Estimates only: a machine-learned model predicted what each named method would give, and no value below is a calculation or measurement. Some random noise has been added.

ML-HSE06 hybrid DFT predicts the total binding energy (fully separated minus clustered, neutral charge states throughout) for a cluster of one Te and one Se substituted next to a vacancy in diamond cubic Si (Fd-3m) to be 5.81 eV.
ML-HSE06 hybrid DFT | a Ru$_{Si}$-Re$_{Si}$ pair in zinc-blende SiGe (alloy in an ordered configuration) | binding energy (positive if they attract) (between neutral defects) | about 0.4 eV
The ML-HSE06 hybrid DFT binding energy of the complex (neutral defects, positive = bound) for a pair made of Ge-site Sb and Si-site In in zinc-blende Si0.5Ge0.5 (alloy with ordered site occupancy) is about 1.6 eV.
In the case of the CV complex in diamond cubic Si with one Co atom in an interstitial position attached (remark: all defects neutral), the interstitial trapping energy from ML-HSE06 hybrid DFT is about 4.09 eV.
ML-HSE06 hybrid DFT puts the complex binding energy for neutral defects (positive = bound) for Ru on Ge's site next to Sn on Ge's site in diamond-cubic Ge (Fd-3m) at 0.39 eV.
Going by ML-HSE06 hybrid DFT, the stepwise interstitial binding energy for one vanadium atom in an interstitial position trapped by a vacancy decorated with one P on adjacent substitutional sites in Ge (remark: all defects neutral) should be about 3.85 eV.
This section concerns the yttrium-chlorine pair (Y(Ge)–Cl(i)) in diamond-cubic germanium (Fd-3m), whose Eb (neutral defects, positive means attraction) in ML-HSE06 hybrid DFT is 2.0 eV.
Question: For a single Al2V defect in α-germanium after capturing an extra Ta atom between lattice sites, what is the interstitial binding energy (relative to the existing neutral cluster and a distant neutral interstitial, positive if bound) in ML-HSE06 hybrid DFT? Answer: about 2.63 eV.
Method: ML-HSE06 hybrid DFT; property: overall binding energy; structure: a complex of one vacancy and one Se and one B on adjoining lattice sites in diamond cubic Si (remark: all defects neutral); value: 3.5 eV.
For reference, the ML-HSE06 hybrid DFT interstitial trapping energy for the Zr interstitial trapped by the dopant-decorated vacancy SV in diamond-cubic germanium (remark: all defects neutral) is 3.4 eV.
Estimated cumulative binding energy for a cluster of one Se and one B substituted next to a vacancy in Ge (remark: all defects neutral) (ML-HSE06 hybrid DFT): 2.3 eV.
The binding energy E$_b$ for neutral defects (positive if bound) obtained with ML-HSE06 hybrid DFT for $\mathrm{P_{Ge}}$-$\mathrm{Cr_{i}}$ in α-germanium is about 0.9 eV.
